Machine-learning estimates (not first-principles results)

At the ML-r²SCAN+U, with HSE06's ε∞ level, K$_3$Ho$_3$Cu$_2$NiO$_9$ in I4cm, tetragonal shows a static dielectric constant of 13.5.
At the ML-r²SCAN+rVV10 level, the neutral selenium vacancy in Cs$_2$HgSe in Fm$\bar{3}$m, cubic (μ_Se at the Se-rich limit) shows a formation energy of 3.77 eV.
At the ML-r²SCAN+U+rVV10 level, Na3W5Cl18 in P21 shows a predicted band gap of 1.62 eV.
According to ML-r²SCAN+rVV10 with HSE06 band edges, Fd-3m LaPt2(100) on Pm-3m Mg3NF3(100) (remark: this method failed a lab check) has an electron barrier of 2.26 eV.
According to ML-r²SCAN+rVV10, hexagonal PbI$_2$(0001) [4H polytype] on a cubic BaSnO$_3$(100) substrate (remark: this method failed a lab check) has a work of separation of 0.32 J/m².
At the ML-r²SCAN+rVV10 level, a bilayer of BiBr$_3$ (remark: this method failed a lab check) shows a work of separation of 0.179 J/m².
At the ML-r²SCAN+rVV10 with HSE06 band edges level, a tetragonal CuInS$_2$(110)/rhombohedral Ga$_2$O$_3$(01$\bar{1}$2) stack shows a valence offset (film less substrate) of 2.77 eV.
At the ML-optB86b-vdW level, Na$_2$PO$_2$N in Cmc2$_1$, orthorhombic shows a predicted band gap of 3.84 eV.
At the ML-r²SCAN+U level, ordered Ge$_{0.5}$Sn$_{0.5}$F$_2$ in P2$_1$/c, monoclinic (calculated at 300 K) shows an isotopically pure lattice thermal conductivity of 0.91 W/(m K).
According to ML-DFT-r2SCAN, the (10$\bar{1}$0) surface plane of YCo$_3$Ga$_2$ in P$\bar{6}$2m, hexagonal has a work function of 3.51 eV.
According to ML-r²SCAN+rVV10, the (001) surface plane of K$_2$ZnGeTe$_4$ in Fddd, orthorhombic has a surface energy of 0.20 J/m2.
At the ML model of the study of adsorption in HSE06 (starting from r²SCAN's structures) level, the (116) surface plane of TbZrInGa$_5$Co$_2$Ir in I4/mmm, tetragonal shows an adsorption energy of O by HSE06 of -1.12 eV.
At the ML-DFT-PBEsol level, NaNi4B3N6 in Im-3m shows a bulk modulus of 176 GPa.
At the ML model of a learned potential level, amorphous Si91Al9 oxynitride with 32% N shows a density of 2.58 g/cm³.
At the ML-DFT-r2SCAN level, TiAl$_2$Cu$_3$Pd$_2$ in R3, rhombohedral shows a bulk modulus of 159 GPa.
At the ML-r²SCAN+rVV10 level, non-crystalline silicon barium yttrium oxide (Si$_{0.53}$Ba$_{0.32}$Y$_{0.15}$O$_{1.605}$) (remark: a learned potential made the glass) shows a Young's modulus of 61 GPa.